Predictions of a model fitted to DFT (not simulated directly).

Formula & Theory & Remark & E_v(film) - E_v(substrate) [eV] \\
\hline
P-3m1 MgCl2(0001) on R-3m NaHoS2(0001) & ML-r²SCAN+rVV10 with HSE06 band edges & 4f levels left out & -5.29 \\
SrS(100) covered by LiBr(110) & ML-r²SCAN+rVV10 with HSE06 band edges & - & -1.21 \\
hexagonal BN(0001) covered by AlN(0001)B & ML-r²SCAN+rVV10 with HSE06 band edges & - & 0.62 \\
cubic C(111) covered by Nd₂O₂Te(103) & ML-r²SCAN+rVV10 with HSE06 band edges & 4f levels left out & 0.64 \\
InGaP₂(100) [zincblende (110)] covered by BaAgP(101̄0), lattice match 3 & ML-r²SCAN+rVV10 with HSE06 band edges & - & 0.85 \\
BaSnO₃(100) covered by LaNbO₄(010) & ML-r²SCAN+rVV10 with HSE06 band edges & - & -0.75 \\
ZrOS(110) covered by RbBr(110) & ML-r²SCAN+rVV10 with HSE06 band edges & - & -0.94 \\
Bi₂Te₂Se(0001) covered by Ba₂ZnSb₂(010), lattice match 2 & ML-r²SCAN+rVV10 with HSE06 band edges & - & 1.11 \\